Compound  Symmetry  System  Method  Remark  Result
Sb(0001) bonded to B-terminated MgB2(0001) (aluminium diboride type)  -  -  ML-r2SCAN+rVV10  this method failed a lab check  work of separation 1.34 J/m²
amorphous Sn27.3Ge6O66.7  -  -  ML-r2SCAN+rVV10  a learned potential made the glass  formation energy -1.71 eV/atom
Mg on 4H-SiC(000-1)  -  -  ML-r2SCAN with HSE06 band edges  this method failed a lab check  electron barrier 1.36 eV
Mn5W3  P4/mmm  -  ML-r2SCAN  -  shear modulus 85 GPa
amorphous Al–B–O–N (38.1 at.% Al, 6.2 at.% B, 34 at.% O and 21.7 at.% N)  -  -  ML-r2SCAN+rVV10  a learned potential made the glass  formation energy -2.35 eV/atom
Al4MoWN8  P63/mmc  -  ML-r2SCAN  -  bulk modulus 250 GPa
amorphous Sn44Zn31Ga25 oxide  -  -  ML-r2SCAN+rVV10  a learned potential made the glass  density 6.08 g/cm³
amorphous Sr–Al–O–N (32 at.% Sr, 18 at.% Al, 32 at.% O and 18 at.% N)  -  -  ML-r2SCAN  a learned potential made the glass  static dielectric constant 14.0
Be(0001) bonded to NbN(110) (rock salt type)  -  -  ML-r2SCAN+rVV10  this method failed a lab check  work of separation 3.12 J/m²
Be12 O3 S1 Te12 Zn4  P-1  -  ML-r2SCAN and PBEsol+U  -  electronic permittivity 7.01
amorphous Bi–B–Al–O–N (27 at.% Bi, 9 at.% B, 4.9 at.% Al, 54.3 at.% O and 4.7 at.% N)  -  -  ML-r2SCAN+rVV10  a learned potential made the glass  Young's modulus 49.4 GPa
amorphous GeSbTeS (atomic ratio Ge:Sb:Te:S = 5:62:17:16)  -  -  ML-r2SCAN+rVV10  a learned potential made the glass  density 5.60 g/cm³
double-layer LaGeSe  -  -  ML-r2SCAN+rVV10  this method failed a lab check  work of separation 0.340 J/m²
MgZn3O4  Pmn21  (110) surface  ML-r2SCAN+rVV10  -  surface energy 1.36 J/m²
amorphous SiO2/HfO2 with an oxide layer of 75% Dy and 25% Li  -  -  ML-r2SCAN  a learned potential made the glass; this method failed a lab check; the HfO2 is largely crystalline  threshold shift -0.568 V
yttrium in gold at 700 K  -  -  ML-r2SCAN  -  free energy of segregation to grain boundaries -0.41 eV
MnGe3As2Rh3  P-4m2  -  ML-r2SCAN  -  estimated band gap 0.00 eV
Al1 Be1  Pm-3m  neutral Be vacancy, Be-rich growth conditions  ML-r2SCAN  -  defect formation energy -0.10 eV
amorphous Nb21.4Ti8.3O70.2  -  -  ML-r2SCAN with HSE06's shift  a learned potential made the glass; this method failed a lab check  estimated Tauc gap 4.11 eV
amorphous Zr22.3Ti6Hf5O66.7  -  -  ML-r2SCAN  a learned potential made the glass  static dielectric constant 23.9
amorphous W13.4Zn9.5Sn5.9Al3.9O67.3  -  -  ML-r2SCAN+rVV10  a learned potential made the glass  Young's modulus 65 GPa
In2 Se1 Te1  Cm  In_Te + Te_In antisite pair, charge: 0  ML-r2SCAN+rVV10  -  energy to exchange two nearby atoms 2.19 eV
Al1 Ga1 Sb2  I-42d  (100)-oriented surface  ML-r2SCAN  -  ionization potential 4.89 eV
monolayer GaSe on Rh(100)  -  -  ML-r2SCAN+rVV10  -  unrelaxed work of separation 1.29 J/m²